tetragonal NiMg4Hf2Y3Ba in P4/nmm, tetragonal; ML-DFT (r2SCAN); elastic constant C66: 26 GPa
orthorhombic Y12Si5P in Immm, orthorhombic; ML-DFT (r2SCAN); elastic constant C66: 44 GPa
tetragonal In8NiMg2 in P4/mmm, tetragonal; ML-DFT (r2SCAN); elastic constant C66: 14 GPa
monoclinic Ca5Sb2 in C2/c, monoclinic; ML-DFT (r2SCAN); elastic constant C66: 22 GPa
orthorhombic GeNb2As in Cmcm, orthorhombic; ML-DFT (r2SCAN); elastic constant C66: 71 GPa
tetragonal RhCr3Ta4 in P4/mmm, tetragonal; ML-DFT (r2SCAN); elastic constant C66: 79 GPa
Ag2V3O8 in P4bm; ML-r2SCAN+U; elastic constant C66: 33 GPa
tetragonal C2MnFeN in I4mm, tetragonal; ML-DFT (r2SCAN); elastic constant C66: 131 GPa
orthorhombic Zn5Mo in Cmmm, orthorhombic; ML-DFT (r2SCAN); elastic constant C66: 84 GPa
monoclinic Pt2Ni6W in C2/m, monoclinic; ML-DFT (r2SCAN); elastic constant C66: 142 GPa
tetragonal Ir3CoOs2Si4 in P-4m2, tetragonal; ML-DFT (r2SCAN); elastic constant C66: 139 GPa
SrRh2S4 in Pnma; ML-DFT (r2SCAN); elastic constant C66: 51 GPa
CaLaZnSi3 in Fmmm; ML-DFT (r2SCAN); elastic constant C66: 54 GPa
GePTe3 in P21/m; ML-r2SCAN+rVV10; elastic constant C66: 20 GPa
monoclinic Rh6Nb5Mg in P2/m, monoclinic; ML-DFT (r2SCAN); elastic constant C66: 77 GPa
orthorhombic Al3VZr2 in Cmcm, orthorhombic; ML-DFT (r2SCAN); elastic constant C66: 90 GPa
monoclinic Re2U5O12 in C2/m, monoclinic; ML-DFT (r2SCAN); elastic constant C66: 61 GPa
monoclinic BiCr4As3O12 in P21/m, monoclinic; ML-r2SCAN+U; elastic constant C66: 56 GPa
orthorhombic Al3Ru4Ge in Pmmm, orthorhombic; ML-DFT (r2SCAN); elastic constant C66: 127 GPa
La6Zn12Pd19Pt9 in P-4m2; ML-DFT (r2SCAN); elastic constant C66: 46 GPa
Y2Hf2N3 in C2/m; ML-DFT (r2SCAN); elastic constant C66: 116 GPa
Si5Se6S4 in I-4; ML-DFT (r2SCAN); elastic constant C66: 7 GPa
orthorhombic Ag2Mg10La in Fmmm, orthorhombic; ML-DFT (r2SCAN); elastic constant C66: 26 GPa
tetragonal Au3Si in I4/mmm, tetragonal; ML-DFT (r2SCAN); elastic constant C66: 31 GPa
tetragonal LaAlV2Nb2 in P4mm, tetragonal; ML-DFT (r2SCAN); elastic constant C66: 49 GPa
Ca2Ni2Zn3 in C2/m; ML-DFT (r2SCAN); elastic constant C66: 27 GPa
YMgO3 in P21/c; ML-r2SCAN+U; elastic constant C66: 80 GPa
tetragonal Pt4Cr2Si in I4/mmm, tetragonal; ML-DFT (r2SCAN); elastic constant C66: 123 GPa
monoclinic IrCeC2 in Cc, monoclinic; ML-DFT (r2SCAN); elastic constant C66: 60 GPa
monoclinic PtCaBa2O6 in P21/c, monoclinic; ML-DFT (r2SCAN); elastic constant C66: 57 GPa
tetragonal AlPd4Ti in P4/mmm, tetragonal; ML-DFT (r2SCAN); elastic constant C66: 83 GPa
B13H18O2 in P-1; ML-r2SCAN+rVV10; elastic constant C66: 6 GPa